formula & space group & case & theory & formation energy [eV] \\
\hline
Ca6SiO8 & C2/m, No. 12 & neutral oxygen monovacancy (V_O), O-rich & ML-DFT (r2SCAN) & 6.70 \\